Surrogate-model predictions

According to ML-estimated DFT-HSE06, I on O's site next to Zr on Hf's site in monoclinic HfO2 in P21/c (remark: shallow levels aren't counted) has a charge-state transition level (+/0) under the CBM of 0.74 eV.